ML-r²SCAN+U gives SrCuO3 in P21, #4 a predicted V(∂Eg^dir/∂V) of 0.75 eV.

ML-DFT-r2SCAN gives YRuF6 in Fm-3m, #225 a predicted V(∂Eg^dir/∂V) of 0.57 eV.

ML-DFT-r2SCAN gives Ca4FeCu8B7O24 in P21/c, #14 a predicted V(∂Eg^dir/∂V) of 0.08 eV.

ML-r²SCAN+rVV10 gives Ti7H11LaN10O6 in I212121, #24 a predicted V(∂Eg^dir/∂V) of 0.99 eV.

ML-DFT-r2SCAN gives SmHP4O12 in P-1 (remark: 4f levels left out) a predicted V(∂Eg^dir/∂V) of -3.00 eV.

ML-r²SCAN+U gives RbNi2CoO6 in C2/m, #12 a predicted V(∂Eg^dir/∂V) of 0.00 eV.

ML-DFT-r2SCAN predicts that CsRb2CuO2 in I4/mmm, #139 has a predicted V(∂Eg^dir/∂V) of -2.97 eV.

ML-r²SCAN+U predicts that LaNbS4 in C2/c has a predicted V(∂Eg^dir/∂V) of 1.65 eV.

ML-DFT-r2SCAN predicts that RhBiC4N4 in P-43m, #215 has a predicted V(∂Eg^dir/∂V) of -0.26 eV.

ML-r²SCAN+rVV10 predicts that SrAgScSe3 in P21/m, #11 has a predicted V(∂Eg^dir/∂V) of 1.21 eV.

ML-r²SCAN+U predicts that TiMn3InHg2O11 in P-1, #2 has a predicted V(∂Eg^dir/∂V) of -0.96 eV.

ML-r²SCAN+U predicts that AgCuMnO4 in C2/m has a predicted V(∂Eg^dir/∂V) of 0.33 eV.

ML-r²SCAN+U+rVV10 predicts that Na3Cr2F9 in P63/mmc, #194 has a predicted V(∂Eg^dir/∂V) of -0.27 eV.

ML-DFT-r2SCAN gives Ba4Al4CoAg3F24 in P21, #4 a predicted V(∂Eg^dir/∂V) of -0.39 eV.

ML-r²SCAN+rVV10 predicts that ScIrS3 in P21/m, #11 has a predicted V(∂Eg^dir/∂V) of 0.31 eV.

ML-DFT-r2SCAN predicts that AgInTeSe4 in Imma, #74 has a predicted V(∂Eg^dir/∂V) of -0.99 eV.

ML-DFT-r2SCAN gives NaFe2S2 in P21 a predicted V(∂Eg^dir/∂V) of 0.80 eV.

ML-r²SCAN+rVV10 predicts that NaTlTe in P4/nmm has a predicted V(∂Eg^dir/∂V) of 1.61 eV.

ML-r²SCAN+rVV10 gives C12H8CrN4S2 in C2/c a predicted V(∂Eg^dir/∂V) of 0.43 eV.

ML-DFT-r2SCAN gives SrH2 in Pbca, #61 a predicted V(∂Eg^dir/∂V) of -0.09 eV.

ML-r²SCAN+rVV10 predicts that HfO(C2O4) in R-3m has a predicted V(∂Eg^dir/∂V) of 0.63 eV.

ML-DFT-r2SCAN gives BaGe(PO4)2 in C2/m, #12 a predicted V(∂Eg^dir/∂V) of -5.75 eV.

ML-r²SCAN+rVV10 predicts that GeO in P4/m has a predicted V(∂Eg^dir/∂V) of 4.66 eV.

ML-r²SCAN+rVV10 predicts that C4H6S6O3 in C2/c, #15 has a predicted V(∂Eg^dir/∂V) of 1.17 eV.